Surrogate-model predictions for possibly hypothetical materials (not first-principles results)

Compound, Symmetry, Method, Maximum energy harvesting figure of merit [GPa]
Sr3(BO3)(SbO4), P63mc, ML-r2SCAN, 0.8
Ca7MgSe8, "F-43m, cubic", ML-r2SCAN, 0.3
In2CaTe2S2, "I222, orthorhombic", ML-r²SCAN+rVV10 and r²SCAN, 5.8
In2ZrTb2Sr2O10, "P312, trigonal", ML-r2SCAN, 0.5
SnCdBeTe2Se4, "P21, monoclinic", ML-r²SCAN+rVV10 and r²SCAN, 0.5
V4Ra4O11, "Pm, monoclinic", ML-r²SCAN+U and HSE06, 1.8
PtSiS, "Pca21, orthorhombic", ML-r2SCAN, 0.7
lithium aluminate (LiAlO2), "Pna21, orthorhombic", ML-r2SCAN, 12.5
NbTl3O4, "Imm2, orthorhombic", ML-r2SCAN, 1.6
zinc gallium telluride (ZnGa2Te4), "I-4, tetragonal", ML-r²SCAN+rVV10 and r²SCAN, 0.1
Tb4NS3Br3, P63mc, ML-r2SCAN, 0.1
YMgCuTe3, "Cm, monoclinic", ML-r²SCAN+rVV10 and r²SCAN, 0.8